{"formula": "Y-Rh-Pt-Zn compound Y2RhPtZn4", "sg": "Amm2, No. 38", "xc": "ML-r²SCAN", "shear modulus G [GPa]": 30}